Estimates for ideal, clean interfaces

At the estimated r²SCAN+rVV10 level, tetragonal XeF$_2$(101)/tetragonal HgI$_2$(001) shows a work of separation W$_{sep}$ of 0.13 J/m². At the estimated r²SCAN+rVV10 level, orthorhombic Nb$_2$C(100)/trigonal Pr$_2$O$_3$(0001) (remark: this method failed a lab check: work of separation) shows a work of separation W$_{sep}$ of 1.85 J/m². According to estimated r²SCAN+rVV10, a film of Hf(0001) on Ta-terminated Ta$_2$AlC(0001) (remark: this method has passed no lab check, and failed one on pairs that react) has a work of separation W$_{sep}$ of 4.75 J/m². At the estimated r²SCAN+rVV10 level, tetragonal Pa(101)/hexagonal Ni$_3$N(11-21) shows a work of separation W$_{sep}$ of 6.51 J/m². At the estimated r²SCAN+rVV10 level, hexagonal WN(10-10)/cubic DyH$_2$(110) shows a work of separation W$_{sep}$ of 2.06 J/m². According to estimated r²SCAN+rVV10, monoclinic Pt$_5$Se$_4$(001)/cubic BaSe(100) (remark: this method failed a lab check: work of separation) has a work of separation W$_{sep}$ of 0.71 J/m². According to estimated r²SCAN+rVV10, Fm-3m Pd(111) on Cmcm Zr3AlN(001) has a work of separation W$_{sep}$ of 4.65 J/m². At the estimated r²SCAN+rVV10 level, cubic LaTe(100)/tetragonal BPO$_4$(100) (remark: this method failed a lab check: work of separation) shows a work of separation W$_{sep}$ of 0.63 J/m². At the estimated r²SCAN+rVV10 level, tetragonal AgInSe$_2$(101)/rhombohedral GeSb$_2$Te$_4$(0001) shows a work of separation W$_{sep}$ of 0.27 J/m². According to estimated r²SCAN+rVV10, cubic Al(111)/cubic AuZn(110) has a work of separation W$_{sep}$ of 2.2 J/m². At the estimated r²SCAN+rVV10 level, orthorhombic Fe$_3$C(010)/cubic Rb$_2$O(110) (remark: this method failed a lab check: work of separation) shows a work of separation W$_{sep}$ of 1.57 J/m². At the estimated r²SCAN+rVV10 level, cubic TbHg(110)/orthorhombic W$_2$C(010) shows a work of separation W$_{sep}$ of 3.59 J/m². At the estimated r²SCAN+rVV10 level, tetragonal NbIr(110)/cubic Mo(111) shows a work of separation W$_{sep}$ of 4.85 J/m². At the estimated r²SCAN+rVV10 level, tetragonal AlInAs$_2$(001) [zincblende (100)]/tetragonal BaTiO$_3$(110) shows a work of separation W$_{sep}$ of 0.8 J/m². According to estimated r²SCAN+rVV10, I4/mcm TiSb2(112) on P63/mmc AgCoO2(0001) (remark: this method failed a lab check: work of separation) has a work of separation W$_{sep}$ of 2.05 J/m². According to estimated r²SCAN+rVV10, a film of CoAl(110) on SrO(001) (remark: this method failed a lab check: a work of adhesion's change between two substrates) has a work of separation W$_{sep}$ of 0.92 J/m².